Estimates, from a fitted model

Columns: ML-estimated bandgap [eV]; ML-estimated Debye temperature [K]; ML-estimated melting temperature T_m [K]; ML-estimated linear thermal expansion coefficient [ppm/K]
O4Tm2Zn | 4.68, 391, 2159, 8.2
BaSe2O6 | 4.33, 219, 802, 22.2
Ba2P0.5As0.5SbSe5 | 1.39, 182, 1113, 18.0
OS | 3.51, 205, 289, 30.9
Ba2MgBi2O6 | 2.93, 274, 1481, 12.7
triclinic KAu(ClO3)4 [P1] | 3.17, 199, 407, 38.5
Cs2PdBr5.4Cl0.6 | 1.52, 121, 674, 43.9
Zn3TePbO7 | 3.02, 346, 1418, 10.5